Machine-learning estimates, not calculations

Fm-3m Ca(111) on I4/mmm Pt2Si(101) | ML-r2SCAN+rVV10 | work of separation 3.22 J/m²
MoTe2(001) [P2_1/m] on top of KPrS2(10-14) [R-3m] | ML-r2SCAN+rVV10 (remark: this method failed a lab check: work of separation) | work of separation 0.36 J/m²
TaN(11-20) [P-6m2] on top of Be(0001) [P6_3/mmc] | ML-r2SCAN+rVV10 | work of separation 3.2 J/m²
Mo2C(101) [Pbcn] on top of Zr2N2S(0001) [P6_3/mmc] | ML-r2SCAN+rVV10 (remark: this method failed a lab check: work of separation) | work of separation 2.74 J/m²
ScGe(010) [Cmcm] on top of YAg(100) [Pm-3m] | ML-r2SCAN+rVV10 | work of separation 2.22 J/m²
Pm-3m CoAl(110) on P41212 Ti5Si4(001) | ML-r2SCAN+rVV10 | work of separation 3.33 J/m²
TaTe4(100) [P4/mcc] on top of TiRu(100) [Pm-3m] | ML-r2SCAN+rVV10 | work of separation 2.87 J/m²
Mo3Te4(10-11) [R-3] on top of Ga2O3(01-12) [R-3c] | ML-r2SCAN+rVV10 (remark: this method failed a lab check: work of separation) | work of separation 0.7 J/m²
PdSe(001) [P4_2/mbc] on top of PbTiO3(110) [Pm-3m] | ML-r2SCAN+rVV10 | work of separation 0.72 J/m²
MgAu(110) [Pm-3m] on top of ZrW2(100) [Fd-3m] | ML-r2SCAN+rVV10 | work of separation 3.43 J/m²
P-4m2 CdZnTe2(100) [zincblende (110)] on Fm-3m KBr(100) | ML-r2SCAN+rVV10 | work of separation 0.19 J/m²
CuPd(110) on TaN(110) (rock salt structure) | ML-r2SCAN+rVV10 (remark: this method has passed no lab check, and failed one on pairs that react) | work of separation 3.8 J/m²